A fitted model's guesses for materials that may not exist (not first-principles results):

We ran ML-r²SCAN on YPt4Al3 (space group P4/mmm) and found that its predicted band gap is 0.00 eV.

We ran ML-r²SCAN on a neutral S vacancy in AgGaS2 (space group R-3m) (S-rich) and found that its formation energy is 1.43 eV.

When ZrIrSb (space group F4̄3m, #216) is calculated with ML-r²SCAN, quasi-harmonic to first order, the mean linear thermal expansion at 300 K by r2SCAN is 6.8 10⁻⁶/K.

We ran ML-r²SCAN on the (0 0 1) face of ScOsPd (space group P4/nmm, #129) and found that its surface energy is 1.46 J/m².